Surrogate-model predictions

Calculations on a Ti_Zr-W_Zr pair in monoclinic ZrO₂ with surrogate HSE06 (remark: shallow levels aren't counted) yield a double acceptor level (−1/−2) above E_v of 4.93 eV.
With estimated HSE06, we obtain for Fe on Ge's site next to Hf on Ge's site in alpha-quartz GeO2 in P3121 (remark: shallow levels aren't counted) a double donor level (+2/+1) above E_v of 0.2 eV.
Calculations on an Al_Hf-Li_Zr pair in HfZrO₄ in Pc, monoclinic (ordered alloy structure) with ML-HSE06 (remark: shallow levels aren't counted) yield a double acceptor level (−1/−2) above E_v of 1.45 eV.
Calculations on a Lu_Hf-P_Hf pair in monoclinic HfO₂ with ML-estimated HSE06 (remark: shallow levels aren't counted) yield a donor level (+1/0) above E_v of 0.56 eV.
With surrogate HSE06, we obtain for an As_N-Ca_Al pair in AlN (remark: shallow levels aren't counted) a triple donor level (+3/+2) above E_v of 0.9 eV.
With ML-predicted HSE06, we obtain for a Nb_Ga-Sb_Ga pair in GaN (remark: shallow levels aren't counted) a double donor level (+2/+1) above E_v of 3 eV.